Crystal; Space group; Theory; Result
tetragonal Bi14MoSe24; I4/m, #87; ML-r2SCAN; predicted least direct gap 0.43 eV
triclinic LiPd2Pt16; P-1, #2; ML-r2SCAN; density 19.3 g/cm³
tetragonal SrAu2InSi; I-4m2, #119; ML-r2SCAN; Young's modulus 68 GPa
Pr5Zn3Ga3Si3Sb42; P4/m; ML-r2SCAN; cohesive energy with spin-orbit coupling 2.99 eV/atom
triclinic Sr3V2Se9S7; P-1, #2; ML-r2SCAN+rVV10; predicted least direct gap slope with log volume 1.33 eV
ZnO/AlxGa1−xN (x = 0.5625) (substrate: GaN(0001)); -; ML-HSE06 + SOC; predicted first layer's gap 2.47 eV
monoclinic Ni2Rh3Ga4; C2/m, #12; ML-r2SCAN; cohesive energy 4.63 eV/atom
triclinic SrScBTe4; P1, #1; ML-r2SCAN shifted to the HSE06 gap; birefringence at 589 nm 0.51